| Formula | Space group | Method | Result |
|---|---|---|---|
| film of Au(111) on rutile-structured MgF2(100) | - | ML-r²SCAN+rVV10 with HSE06 band edges | n-type SBH 3.25 eV |
| Rb2PtN2(10-10) slab | P-3m1, no. 164 | ML-r²SCAN | ionization potential (IP) 1.44 eV |